Learned estimates of DFT results (not calculations).

PaMn2Na3O6 (space group #12) by ML-r2SCAN+U -> VB1–VB2 splitting in the spin channel of the VBM 0.019 eV